| formula | space group | system | functional | result |
|---|---|---|---|---|
| BaMgAsF | P4/nmm | at 300 K | ML-r²SCAN | tunnelling percent of conductivity 1.8 |
| sodium calcium yttrium fluoride (NaCaYF6) | P3 | - | ML-r²SCAN | total infrared intensity 2422 km/mol |
| L12 Ni3Si(110)/hexagonal NiSb(10-11) | - | - | ML-r²SCAN+rVV10 | contact potential -0.14 eV |
| Hf5Ag3 | P4/mmm | - | ML-r²SCAN | net magnetic moment 0.000 μB per atom |